Predictions of a model fitted to DFT for possibly hypothetical materials (not calculations):

crystal, theory, result
CaO (100) on a TaON (100) substrate, ML-r2SCAN+rVV10 with HSE06 band edges, valence-band offset (CaO minus TaON) 1.46 eV
InSiTe3 (0001) on a ferroelectric orthorhombic ZrO2 (100) substrate, ML-r2SCAN+rVV10 with HSE06 band edges, valence-band offset (InSiTe3 minus ZrO2) 2.65 eV
IrF3 (0001) on a Ba2ZnSb2 (011) substrate, ML-r2SCAN+rVV10 with HSE06 band edges, valence-band offset (IrF3 minus Ba2ZnSb2) -1.42 eV
MgTe2 (100) on an InGaSb2 (112) [zincblende (110)] substrate, ML-r2SCAN+rVV10 with HSE06 band edges, valence-band offset (MgTe2 minus InGaSb2) -0.85 eV
Fm-3m PbS(100) on P21/c ZrO2(11-1), ML-r2SCAN+rVV10 with HSE06 band edges, valence-band offset (PbS minus ZrO2) 2.90 eV
Li2O (111) on a LiTa3O8 (010) substrate, ML-r2SCAN+rVV10 with HSE06 band edges, valence-band offset (Li2O minus LiTa3O8) 1.64 eV
triclinic HfZrO4 (110) [baddeleyite (110)] on a Rb2TeCl6 (110) substrate, ML-r2SCAN+rVV10 with HSE06 band edges, valence-band offset (HfZrO4 minus Rb2TeCl6) 0.03 eV
P63/mmc MoSe2(0001) on F-43m InP(111)B, ML-r2SCAN+rVV10 with HSE06 band edges, valence-band offset (MoSe2 minus InP) -0.48 eV